WSe2(0001)/4H SiC(10-10) by ML-r2SCAN+rVV10 with HSE06 band edges -> valence band offset E_v(film) − E_v(substrate) 0.9 eV
In2SiS (I4_1/amd) by ML-r2SCAN+rVV10 -> estimated electronic band gap 0.0 eV
amorphous Fe oxide by ML-r2SCAN with HSE06's shift (remark: a learned potential made the glass; this method failed a lab check) -> estimated optical gap E_opt from Tauc extrapolation 3.8 eV
Be4SiC3 (Pbam), at 300 kelvin by ML-r2SCAN -> isotope-pure lattice thermal conductivity (LTC) 32 W/(m K)
UCuSr2S5 (Cmc2_1) by ML-r2SCAN (remark: without LO-TO splitting) -> maximum zone-center phonon frequency (no LO-TO splitting) 346 cm^-1
AlMoNbTi (P-6) by ML-r2SCAN -> estimated electronic band gap 0.0 eV
Zn2Si2AsP3 (C2), (001) surface, from the bulk band edges by ML-HSE06 -> ionization energy 5.2 eV
SnMgN2 (R-3m) by ML-r2SCAN, averaged at 300 K, over all directions -> average hole effective mass 1.1 mₑ
Se in Pd at 750 K by ML-r2SCAN -> intergranular segregation free energy -0.7 eV
Sc5SbTe5 (C2/m) by ML-r2SCAN+rVV10 -> rigidity modulus 38 GPa
Ag (Fm-3m), dilute Sr solute by ML-r2SCAN -> heat of solution ΔH_sol from the pure element 0.2 eV
TiSrO3 (C2/c) by ML-r2SCAN -> directionally averaged lattice thermal conductivity κ_l at 300 K for a monoisotopic composition (Peierls–Boltzmann equation, r2SCAN) 2.1 W/(m K)
SnTiSc (P4/nmm) by ML-r2SCAN+rVV10 -> average linear thermal expansion coefficient at 300 K 10 ppm/K
GaNb3Cs2O10 (Pnma) by ML-r2SCAN -> B_0 69 GPa
V gate electrode on a-HfSiO4 by ML-r2SCAN (remark: a learned potential made the glass) -> ideal work of separation with unrelaxed surfaces 2.5 J/m2
BaF2 (Pnma), interstitial Li, in the growth that favours it most by ML-r2SCAN with HSE06 band edges (remark: further charges may be stable) -> ΔH_f (E_F = E_VBM + E_g/2) -1.5 eV
As2H34C24N4O9 (Imm2) by ML-r2SCAN+rVV10 -> estimated electronic band gap 3.2 eV
ML WSe2–a-B0.6Ba0.4O1.11N0.12 interface by ML-r2SCAN with hybrid band edges (remark: a learned potential made the glass; this method failed a lab check) -> electron injection barrier 2.8 eV
Hf-terminated SrHfO3(101)/Cu3Au(111) interface by ML-r2SCAN+rVV10 with HSE06 band edges -> n-type SBH 2.8 eV
Al0.53La0.38Si0.09O0.618N0.618 glass by ML-r2SCAN+rVV10 (remark: a learned potential made the glass) -> formation energy per atom -2.4 eV/atom
45HfO2-36TiO2-19SiO2 glass (mol%) by ML-r2SCAN (remark: a learned potential made the glass) -> ε(0) 17
CuHg2AlSe4 (C2), Cu vacancy by ML-r2SCAN with HSE06 band edges (remark: further charges may be stable) -> acceptor ionization energy (0/1-) 0.0 eV
a-SiO2/a-HfO2 interface with Mo–Pr oxide interlayer (cation ratio 75:25) by ML-r2SCAN (remark: a learned potential made the glass; this method failed a lab check; the HfO2 is largely crystalline) -> ΔV_th -0.36 V
KSi2Se4 (Cm) by ML-r2SCAN+rVV10 -> hole effective mass 1.9 mₑ